Estimates for ideal, clean interfaces

At the ML-r2SCAN+rVV10 level, the Pm3̄n Mo₃Ge(100)/Fm3̄m NdTe(100) interface shows a work of separation of 2.1 J/m².
At the ML-r2SCAN+rVV10 level, the P4₂/mnm RuO₂(110)/Cmcm Nb₂B₃(010) interface shows a work of separation of 4.81 J/m².
At the ML-r2SCAN+rVV10 level, the R3̄m MoB₂(101̄4)/P6₃/mmc ScTe(101̄1) interface shows a work of separation of 2.23 J/m².
At the ML-r2SCAN+rVV10 level, P63/mmc Cd(10-10) on Fm-3m Au(110) shows a work of separation of 2.17 J/m².
At the ML-r2SCAN+rVV10 level, the Fm3̄m Ni(100)/P4/nmm LaCuOS(001) interface (remark: this method failed a lab check: work of separation) shows a work of separation of 2.51 J/m².
According to ML-r2SCAN+rVV10, the P3̄m1 MgAl₂C₂(0001)/P6₃/mmc LiNbO₂(0001) interface has a work of separation of 0.6 J/m².
According to ML-r2SCAN+rVV10, Pnnm Ti2Se(100) on P63/mmc Zn(0001) has a work of separation of 2.32 J/m².
At the ML-r2SCAN+rVV10 level, the P6/mmm TiB₂(101̄2)/P6₃/mmc Zn(0001) interface shows a work of separation of 2.61 J/m².
According to ML-r2SCAN+rVV10, the P4/mbm Mo₃B₂(100)/Fm3̄m Ca(110) interface has a work of separation of 2.35 J/m².
According to ML-r2SCAN+rVV10, Fm-3m TbAs(100) on Pm-3m CuAu3(110) has a work of separation of 1.75 J/m².
At the ML-r2SCAN+rVV10 level, the Fm3̄m CoSi₂(110)/P4₂/mnm ZnF₂(100) interface (remark: this method failed a lab check: work of separation) shows a work of separation of 1.2 J/m².
At the ML-r2SCAN+rVV10 level, the P4/mmm NbIr(100)/Pnma LaYO₃(100) interface (remark: this method failed a lab check: work of separation) shows a work of separation of 2.04 J/m².
According to ML-r2SCAN+rVV10, Fm-3m Au(100) on P3121 Se(10-10) (remark: this method failed a lab check: work of separation) has a work of separation of 0.88 J/m².
According to ML-r2SCAN+rVV10, the Pnma PtSi(011)/Cccm SrGa₂Te₄(110) interface (remark: this method failed a lab check: work of separation) has a work of separation of 1.24 J/m².
According to ML-r2SCAN+rVV10, the P3̄m1 Ag₂F(101̄0)/Fd3̄m TiW(100) [bcc (100)] interface has a work of separation of 3.42 J/m².
At the ML-r2SCAN+rVV10 level, a film of Cu(111) on rock salt-structured KBr(110) (remark: this method failed a lab check: a work of adhesion's change between two substrates) shows a work of separation of 0.44 J/m².
According to ML-r2SCAN+rVV10, Ce(111) on CaWO4(112) (scheelite structure) (remark: this method failed a lab check: a work of adhesion's change between two substrates) has a work of separation of 1.4 J/m².
According to ML-r2SCAN+rVV10, the Pm3̄m TmTl(100)/Im3̄m Cr(111) interface has a work of separation of 3 J/m².
According to ML-r2SCAN+rVV10, a film of Rh(111) on antifluorite-structured Li₂O(110) (remark: this method failed a lab check: a work of adhesion's change between two substrates) has a work of separation of 1.51 J/m².
At the ML-r2SCAN+rVV10 level, Fm-3m Al(110) on P6/mmm YSi2(10-11) shows a work of separation of 1.4 J/m².
At the ML-r2SCAN+rVV10 level, Ce(111) on Mo-ended SrMoO3(001) (cubic perovskite structure) (remark: this method has passed no lab check, and failed one on pairs that react) shows a work of separation of 2.9 J/m².
At the ML-r2SCAN+rVV10 level, a film of Fe(110) on FeSi-structured RhSi(001) (remark: this method has passed no lab check, and failed one on pairs that react) shows a work of separation of 3.73 J/m².
According to ML-r2SCAN+rVV10, P63/mmc Os(10-10) on Pmc21 InGaN2(010) [wurtzite (10-10)] (remark: this method failed a lab check: work of separation) has a work of separation of 2.72 J/m².
At the ML-r2SCAN+rVV10 level, the P6₃/mmc Ti₂InN(0001)/Pnnm CaBr₂(110) interface (remark: this method failed a lab check: work of separation) shows a work of separation of 0.87 J/m².
At the ML-r2SCAN+rVV10 level, Fd-3m ZrMo2(110) on Fm-3m Pb(111) shows a work of separation of 2.55 J/m².
At the ML-r2SCAN+rVV10 level, the Fm3̄m Cu(111)/P6₃/mmc Sr(0001) interface shows a work of separation of 2.07 J/m².
According to ML-r2SCAN+rVV10, Fm-3m TiC(100) on I41md NbP(001) has a work of separation of 3.28 J/m².
According to ML-r2SCAN+rVV10, the P6̄m2 WC(101̄1)/Fm3̄m Au(110) interface has a work of separation of 3.16 J/m².
At the ML-r2SCAN+rVV10 level, P63/mmc Sc2O2S(0001) on Pnma MoO3(100) shows a work of separation of 0.37 J/m².
At the ML-r2SCAN+rVV10 level, the P6/mmm LaGa₂(101̄2)/Fm3̄m PbSe(100) interface (remark: this method failed a lab check: work of separation) shows a work of separation of 1.53 J/m².
At the ML-r2SCAN+rVV10 level, the P6₃/mmc Mg(101̄1)/Pnma TiB(001) interface shows a work of separation of 2.96 J/m².
According to ML-r2SCAN+rVV10, R-3m Cs2O(0001) on Fm-3m SrF2(111) has a work of separation of 0.22 J/m².